Within an ML model of a learned potential, non-crystalline As₄₆Se₁₇S₃₇ is found to have a density (d) of 3.49 g/cm3.

Within an ML model of a learned potential, non-crystalline Si₁₁Te₆₁Se₂₀S₈ is found to have a density (d) of 4.78 g/cm3.

non-crystalline Ga₀.₈₃Mg₀.₁₇O₀.₇₀₇N₀.₄₇₂ was studied in an ML model of a learned potential, where its density (d) equals 4.16 g/cm3.

non-crystalline Ge₂₃Te₁₈Se₄₆S₁₃ was studied in an ML model of a learned potential, where its density (d) equals 4.07 g/cm3.

Within an ML model of a learned potential, non-crystalline (Al₂O₃)₀.₆₈(Sc₂O₃)₀.₂₄(Ta₂O₅)₀.₀₈ is found to have a density (d) of 3.77 g/cm3.

non-crystalline Al₀.₅₂Si₀.₄₂Sr₀.₀₆O₁.₁₆N₀.₃₄₇ was studied in an ML model of a learned potential, where its density (d) equals 2.89 g/cm3.

Within an ML model of a learned potential, non-crystalline Ge₆As₄₅Te₃₉S₁₀ is found to have a density (d) of 4.89 g/cm3.

non-crystalline Mg₀.₆₃Si₀.₃₇O₀.₈₆₅N₀.₃₃₆ was studied in an ML model of a learned potential, where its density (d) equals 2.84 g/cm3.

Within an ML model of a learned potential, amorphous Al51Ca34Mg15 oxide is found to have a density (d) of 3.07 g/cm3.

non-crystalline (SiO₂)₀.₇₇₃(La₂O₃)₀.₂₂₇ was studied in an ML model of a learned potential, where its density (d) equals 3.90 g/cm3.

Within an ML model of a learned potential, non-crystalline Al₀.₄₉Sc₀.₂₇Si₀.₂₄O₁.₁₉₈N₀.₂₈₁ is found to have a density (d) of 3.09 g/cm3.

non-crystalline Si₀.₆Al₀.₂₅Sc₀.₁₅O₁.₀₁₅N₀.₅₂₃ was studied in an ML model of a learned potential, where its density (d) equals 2.86 g/cm3.

amorphous Al65Si24Y11 oxide was studied in an ML model of a learned potential, where its density (d) equals 3.03 g/cm3.

Within an ML model of a learned potential, non-crystalline (La₂O₃)₀.₃₉₉(SiO₂)₀.₆₀₁ is found to have a density (d) of 4.87 g/cm3.

Within an ML model of a learned potential, non-crystalline (TiO₂)₀.₅₀₈(SiO₂)₀.₃₆₂(La₂O₃)₀.₁₃ is found to have a density (d) of 4.22 g/cm3.

amorphous Mg59Ti33Ta8 oxide was studied in an ML model of a learned potential, where its density (d) equals 4.23 g/cm3.

Within an ML model of a learned potential, amorphous Mg63Ge37 oxynitride with 8% N is found to have a density (d) of 3.41 g/cm3.

amorphous Si20.9Y18.5O43.1N17.6 was studied in an ML model of a learned potential, where its density (d) equals 4.01 g/cm3.

amorphous Si95Ta5 oxynitride with 8% N was studied in an ML model of a learned potential, where its density (d) equals 2.55 g/cm3.

Within an ML model of a learned potential, amorphous Si23Te64S13 is found to have a density (d) of 4.26 g/cm3.

non-crystalline (SiO₂)₀.₈₃₇(Y₂O₃)₀.₁₂₂(La₂O₃)₀.₀₄₁ was studied in an ML model of a learned potential, where its density (d) equals 3.12 g/cm3.

Within an ML model of a learned potential, non-crystalline (SiO₂)₀.₈₁(Ta₂O₅)₀.₁₄₉(Al₂O₃)₀.₀₄₂ is found to have a density (d) of 3.40 g/cm3.

Within an ML model of a learned potential, amorphous Si55La39Al6 oxide is found to have a density (d) of 4.05 g/cm3.

amorphous Si11S89 was studied in an ML model of a learned potential, where its density (d) equals 1.87 g/cm3.

Within an ML model of a learned potential, non-crystalline La₀.₆₃Si₀.₃₇O₀.₉₅₁N₀.₄₉ is found to have a density (d) of 5.29 g/cm3.

Within an ML model of a learned potential, non-crystalline Ga₅₄Si₁₅Sb₃₁ is found to have a density (d) of 4.98 g/cm3.

Within an ML model of a learned potential, amorphous Si67Y20La13 oxide is found to have a density (d) of 3.39 g/cm3.

amorphous Si63Al24Y10Ti3 oxynitride with 21% N was studied in an ML model of a learned potential, where its density (d) equals 2.89 g/cm3.

Within an ML model of a learned potential, non-crystalline Ge₅₅As₈Sb₂₁Te₁₆ is found to have a density (d) of 5.36 g/cm3.

Within an ML model of a learned potential, non-crystalline (SiO₂)₀.₉₈(Al₂O₃)₀.₀₂ is found to have a density (d) of 2.18 g/cm3.

Within an ML model of a learned potential, non-crystalline Sr₀.₄₅Si₀.₃₁Al₀.₂₄O₁.₂₆₅N₀.₁₁ is found to have a density (d) of 3.57 g/cm3.

non-crystalline As₉Se₇₆S₁₅ was studied in an ML model of a learned potential, where its density (d) equals 3.80 g/cm3.